Values estimated by a neural network for materials that may not exist

ML-r²SCAN+rVV10 predicts that amorphous Sn75Mg14Ti6Si5 oxide (remark: a learned potential made the glass) has a Young modulus of 125 GPa.

ML-r²SCAN+rVV10 gives a-Hf25.7Sc12.1O47.9N14.3 (remark: a learned potential made the glass) a Young modulus of 153 GPa.

ML-r²SCAN+rVV10 gives a-H-C-O-Bi (18 at.% C, 11 at.% O and 6 at.% Bi, balance H, ρ = 2.290 g/cm³) (remark: a learned potential made the glass) a Young modulus of 125 GPa.

ML-r²SCAN+rVV10 predicts that amorphous Ta47Si40Ba13 oxynitride with 7% N (remark: a learned potential made the glass) has a Young modulus of 75 GPa.

ML-r²SCAN+rVV10 gives amorphous Hf64Sr22Sc14 oxynitride with 49% N (remark: a learned potential made the glass) a Young modulus of 118 GPa.

ML-r²SCAN+rVV10 predicts that a-Si29.8Ca7.9O51.7N10.6 (remark: a learned potential made the glass) has a Young modulus of 86 GPa.

ML-r²SCAN+rVV10 gives amorphous Hf74Y18Ge8 oxynitride with 8% N (remark: a learned potential made the glass) a Young modulus of 139 GPa.

ML-r²SCAN+rVV10 predicts that amorphous Zn71In14Hf10Sn5 oxide (remark: a learned potential made the glass) has a Young modulus of 104 GPa.

ML-r²SCAN+rVV10 predicts that a-Se-Ge-As (22 at.% Ge and 18 at.% As, balance Se) (remark: a learned potential made the glass) has a Young modulus of 16.0 GPa.

ML-r²SCAN+rVV10 gives amorphous Si59Ge32Mg9 oxide (remark: a learned potential made the glass) a Young modulus of 61 GPa.

ML-r²SCAN+rVV10 predicts that amorphous Zr42La41Ba11Ge6 oxide (remark: a learned potential made the glass) has a Young modulus of 89 GPa.

ML-r²SCAN+rVV10 gives amorphous indium germanium zinc oxide (In0.69Ge0.18Zn0.13O1.525) (remark: a learned potential made the glass) a Young modulus of 101 GPa.

ML-r²SCAN+rVV10 predicts that amorphous tantalum tungsten germanium oxide (Ta0.45W0.33Ge0.22O2.555) (remark: a learned potential made the glass) has a Young modulus of 57 GPa.

ML-r²SCAN+rVV10 predicts that amorphous Zr91Y5Hf4 oxide (remark: a learned potential made the glass) has a Young modulus of 140 GPa.

ML-r²SCAN+rVV10 gives a-Te-Ga-Se (24 at.% Ga and 19 at.% Se, balance Te) (remark: a learned potential made the glass) a Young modulus of 23.0 GPa.

ML-r²SCAN+rVV10 gives amorphous Hf52As17S31 (remark: a learned potential made the glass) a Young modulus of 110 GPa.